# ML estimates for possibly hypothetical materials (not simulated directly)

1. Nd$_2$Ag$_2$OS$_3$ (No. 8): ML-r²SCAN hole Fröhlich coupling constant 1.70
2. Tl$_3$TaSe$_3$S (No. 160): ML-r²SCAN hole Fröhlich coupling constant 1.93
3. KAs$_3$F$_{10}$ (No. 173): ML-r²SCAN hole Fröhlich coupling constant 14.2
4. MgFe$_2$F$_8$ (No. 14): ML-r²SCAN hole Fröhlich coupling constant 11.4
5. Sc$_3$Ga$_3$Cu$_5$Si$_3$ClO$_{18}$ (No. 1): ML-r²SCAN hole Fröhlich coupling constant 7.6
6. Lu$_4$Bi$_6$O$_{15}$ (No. 4): ML-r²SCAN hole Fröhlich coupling constant 5.3
7. BiAl(BO3)2 (R-3, No. 148): ML-r²SCAN hole Fröhlich coupling constant 4.4
8. Rb4ScIrPbCl12 (P-4): ML-r²SCAN+rVV10 and r²SCAN hole Fröhlich coupling constant 11.4
9. NaW3SbO6 (R-3c): ML-r²SCAN hole Fröhlich coupling constant 1.66
10. ZnAu$_2$F$_8$ (No. 14): ML-r²SCAN hole Fröhlich coupling constant 6.6
11. Sr9Al8C15Se3 (Cc): ML-r²SCAN hole Fröhlich coupling constant 2.36
12. Zn$_5$Sb$_2$Te$_4$ (No. 136): ML-r²SCAN+rVV10 and r²SCAN hole Fröhlich coupling constant 0.43
13. Al7InN8 (Pbcn): ML-r²SCAN hole Fröhlich coupling constant 2.03
14. YScN$_2$ (No. 166): ML-r²SCAN hole Fröhlich coupling constant 0.76
15. LaPuCd$_2$As$_2$O$_2$ (No. 99): ML-r²SCAN hole Fröhlich coupling constant 1.53
16. MgSiN$_2$ (No. 122): ML-r²SCAN hole Fröhlich coupling constant 1.93
17. Gd$_2$YSbO$_7$ (No. 74): ML-r²SCAN hole Fröhlich coupling constant 3.7
18. TiSn$_7$O$_{16}$ (No. 71): ML-r²SCAN hole Fröhlich coupling constant 2.71
19. Y$_4$Pt$_2$O$_7$ (No. 36): ML-r²SCAN hole Fröhlich coupling constant 3.3
20. Na$_2$PtP$_2$O$_7$ (No. 15): ML-r²SCAN hole Fröhlich coupling constant 6.8
21. Ba$_2$Te$_2$O$_7$ (No. 43): ML-r²SCAN hole Fröhlich coupling constant 6.8
22. SrCa$_3$Nb$_2$N$_6$ (No. 8): ML-r²SCAN hole Fröhlich coupling constant 2.34
23. RbNaHfS$_3$ (No. 15): ML-r²SCAN+rVV10 and r²SCAN hole Fröhlich coupling constant 3.5
24. C23H28N2O5 (C2): ML-r²SCAN hole Fröhlich coupling constant 6.1
25. CsBa(NO$_2$)$_3$ (No. 146): ML-r²SCAN hole Fröhlich coupling constant 13.4
26. InYO$_3$ (No. 62): ML-r²SCAN hole Fröhlich coupling constant 4.1
27. Tl$_4$Mo$_2$O$_7$ (No. 12): ML-r²SCAN hole Fröhlich coupling constant 4.1
28. Ba2LaBS5 (Cmc21): ML-r²SCAN+rVV10 and r²SCAN hole Fröhlich coupling constant 3.2
29. Li$_8$N$_2$Se (No. 109): ML-r²SCAN hole Fröhlich coupling constant 4.3
30. MgBeO$_2$ (No. 122): ML-r²SCAN hole Fröhlich coupling constant 3.7
31. YSe$_2$ (No. 15): ML-r²SCAN+rVV10 and r²SCAN hole Fröhlich coupling constant 1.04